Fr2Ta2Te4SO19 (P21, no. 4); ML-DFT-r2SCAN (remark: without LO-TO splitting); ω_max(Γ): 1070 cm^-1
Au2CdSiS4 (I-42m, no. 121); ML-DFT-r2SCAN (remark: without LO-TO splitting); ω_max(Γ): 504 cm^-1
Ca2Y2O2Te3 (C2/m); ML-r2SCAN+rVV10 (remark: without LO-TO splitting); ω_max(Γ): 537 cm^-1
Bi3InTa12O36 (Cm, no. 8); ML-DFT-HSE06 (remark: without LO-TO splitting); ω_max(Γ): 985 cm^-1
Gd2Th2UO10 (R-3m, no. 166); ML-DFT-r2SCAN (remark: without LO-TO splitting); ω_max(Γ): 636 cm^-1
Mg2HgO3 (R-3m, no. 166); ML-r2SCAN+U (remark: without LO-TO splitting); ω_max(Γ): 664 cm^-1
TaGa3W8Se3S18 (P21/m, no. 11); ML-DFT-r2SCAN (remark: without LO-TO splitting); ω_max(Γ): 438 cm^-1
NiMnWO6 (P-31c); ML-r2SCAN+U (remark: without LO-TO splitting); ω_max(Γ): 811 cm^-1
CrLi2 (Fddd); ML-DFT-r2SCAN (remark: without LO-TO splitting); ω_max(Γ): 447 cm^-1
NdSCl (P4/nmm, no. 129); ML-DFT-r2SCAN (remark: without LO-TO splitting); ω_max(Γ): 299 cm^-1
SrAl2GeAs2S8 (Cm, no. 8); ML-DFT-r2SCAN (remark: without LO-TO splitting); ω_max(Γ): 505 cm^-1
Al2Se5 (I4/m, no. 87); ML-r2SCAN+rVV10 (remark: without LO-TO splitting); ω_max(Γ): 423 cm^-1
KAlSnS4 (I-4, no. 82); ML-r2SCAN+rVV10 (remark: without LO-TO splitting); ω_max(Γ): 459 cm^-1
Sn3Se2S2 (C2/m, no. 12); ML-r2SCAN+rVV10 (remark: without LO-TO splitting); ω_max(Γ): 280 cm^-1
W5Re2O22 (P-1, no. 2); ML-r2SCAN+U (remark: without LO-TO splitting); ω_max(Γ): 1117 cm^-1
C10H4Cl4N2O2 (C2/c); ML-DFT-r2SCAN (remark: without LO-TO splitting); ω_max(Γ): 2947 cm^-1